Surrogate-model predictions

Task: estimate the surrogate r2SCAN+rVV10 result for hexagonal Tm(0001) grown on scheelite-type ZrGeO4(112) (remark: this method failed a lab check: work of separation).
Answer: ideal work of separation 3.71 J/m2

Task: estimate the surrogate r2SCAN+rVV10 result for cubic Sc3InN(110) grown on rock-salt NaI(100) (remark: this method failed a lab check: work of separation).
Answer: ideal work of separation 0.55 J/m2

Q: What does surrogate r2SCAN+rVV10 give for orthorhombic Sr2SnS4(010) grown on sulvanite-type Cu3TaTe4(110)?
A: The ideal work of separation is 0.63 J/m2.

Q: What does surrogate r2SCAN+rVV10 give for antifluorite Na2O(110) grown on monoclinic La2Si2O7(011)?
A: The ideal work of separation is 1.45 J/m2.

Task: estimate the surrogate r2SCAN+rVV10 result for bcc Cs(110) grown on orthorhombic Ta5B6(010).
Answer: ideal work of separation 1.01 J/m2

Q: What does surrogate r2SCAN+rVV10 give for hexagonal Nb2AlC(0001) grown on tetragonal TaAs(103)?
A: The ideal work of separation is 3.8 J/m2.

Q: What does surrogate r2SCAN+rVV10 give for ferroelectric orthorhombic ZrO2(110) grown on orthorhombic ZnGeN2(010)?
A: The ideal work of separation is 1.53 J/m2.

Task: estimate the surrogate r2SCAN+rVV10 result for P6/mmm YB2(10-10) on Im-3m Mo(100).
Answer: ideal work of separation 7.11 J/m2